| Crystal | Method | Remark | Electron injection barrier [eV] |
|---|---|---|---|
| Nb$_{2}$CS$_{2}$/ML GaTe contact | ML-r2SCAN+rVV10 with HSE06 band edges | this method failed a lab check | 1.74 |
| Pt (100)/ML SnSe$_{2}$ contact | ML-r2SCAN+rVV10 with HSE06 band edges | this method failed a lab check | 0.16 |
| monolayer SnO on RuAl(110) | ML-r2SCAN+rVV10 with HSE06 band edges | this method failed a lab check | 1.87 |
| Ta$_{2}$Se/ML SnSe$_{2}$ contact | ML-r2SCAN+rVV10 with HSE06 band edges | this method failed a lab check | 0.13 |
| monolayer BiOBr on 1T-TaSe2 | ML-r2SCAN+rVV10 with HSE06 band edges | this method failed a lab check | 0.17 |
| monolayer GaSe on Td-MoTe2 | ML-r2SCAN+rVV10 with HSE06 band edges | this method failed a lab check | 1.35 |
| Sb (0001)/ML ZrSe$_{3}$ contact | ML-r2SCAN+rVV10 with HSE06 band edges | this method failed a lab check | 0.40 |
| Sn (101)/ML SnSe contact | ML-r2SCAN+rVV10 with HSE06 band edges | this method failed a lab check | 0.74 |
| Pd (110)/ML MoSe$_{2}$ contact | ML-r2SCAN+rVV10 with HSE06 band edges | this method failed a lab check | 0.97 |
| monolayer h-BN on RuO2(110) | ML-r2SCAN+rVV10 with HSE06 band edges | this method failed a lab check | 3.91 |
| Td-WTe$_{2}$/ML SnS contact | ML-r2SCAN+rVV10 with HSE06 band edges | this method failed a lab check | 1.59 |
| Al (100)/ML WSSe (S side down) contact | ML-r2SCAN+rVV10 with HSE06 band edges | this method failed a lab check | 0.51 |
| NbC (100)/ML ZrS$_{2}$ contact | ML-r2SCAN+rVV10 with HSE06 band edges | this method failed a lab check | 0.31 |
| HfN (100)/ML WSi$_{2}$N$_{4}$ contact | ML-r2SCAN+rVV10 with HSE06 band edges | this method failed a lab check | -0.02 |
| TiC (100)/ML WSi$_{2}$N$_{4}$ contact | ML-r2SCAN+rVV10 with HSE06 band edges | this method failed a lab check | 1.39 |
| RhTe$_{2}$/ML WSSe (Se side down) contact | ML-r2SCAN+rVV10 with HSE06 band edges | this method failed a lab check | 1.48 |